Predictions of a model fitted to DFT for known or invented materials

Calculations on F on O's site in BaZrO3 (space group Pm-3m) with ML-hybrid DFT (HSE06) (remark: further charges may be stable) yield a (+1/0) donor level below the conduction band of 0.00 eV.
Calculations on Os replacing Sb (Os(Sb)) in monoclinic BiSb3O9 (space group P21/m, no. 11) with ML-hybrid DFT (HSE06) (remark: further charges may be stable) yield a (+1/0) donor level below the conduction band of 2.10 eV.
With ML-DD-RSH-CAM, we obtain for an O self-interstitial (O(i)) in monoclinic La2Si2O7 (space group C2/m, no. 12) (remark: further charges may be stable) a (+1/0) donor level below the conduction band of 6.07 eV.
With ML-hybrid DFT (HSE06), we obtain for Cl on Se's site in HfSe3 (space group P21/m) (remark: further charges may be stable) a (+1/0) donor level below the conduction band of 0.03 eV.
With ML-r2SCAN with HSE06 band edges, we obtain for a N-on-In antisite (N(In)) in orthorhombic InBN2 (space group Pmc21, no. 26) (remark: further charges may be stable) a (+1/0) donor level below the conduction band of 1.45 eV.
Calculations on a Se-on-Zn antisite (Se(Zn)) in rhombohedral Al4ZnCdSe8 (space group R-3m, no. 166) with ML-hybrid DFT (HSE06) (remark: further charges may be stable) yield a (+1/0) donor level below the conduction band of 1.26 eV.
Calculations on a vacancy on the O sublattice (V(O)) in tetragonal LuOF (space group P4/nmm, no. 129) with ML-hybrid DFT (HSE06) (remark: further charges may be stable) yield a (+1/0) donor level below the conduction band of 1.91 eV.
With ML-r2SCAN with HSE06 band edges, we obtain for a H interstitial (H(i)) in monoclinic MgAu2F8 (space group P21/c, no. 14) (remark: further charges may be stable) a (+1/0) donor level below the conduction band of 2.13 eV.